In place of calculations or measurements, all entries below give a machine-learned model's estimate of what the named method would yield. Some random noise has been added.

Our estimated HSE06 estimate of the pair binding energy (energy of the isolated neutral defects minus that of the neutral pair) for Cl occupying one Si site and substitutional Ta on the Si site on neighbouring sites in silicon is about 2.1 eV.
The table lists the estimated HSE06 binding energy (energy released when two neutral defects form a neutral pair) for one Sr atom in place of a host Si atom next to La on the Si sublattice in Si as 2.0 eV.
If estimated HSE06 is used for a vacancy whose nearest neighbours include one Si and three Mg in germanium (remark: all defects neutral), the resulting total vacancy-dopant binding energy is 3.54 eV.
The estimated HSE06 result for the neutral-pair binding energy of one Ni atom in an interstitial position and a substitutional vanadium atom on neighbouring sites in Si is 2.3 eV.
If estimated HSE06 is used for the defect in silicon made by adding the Pt interstitial to the vacancy-dopant cluster Te4V, the resulting interstitial trapping energy (energy before capture minus energy after, neutral charge states throughout) is 0.55 eV.
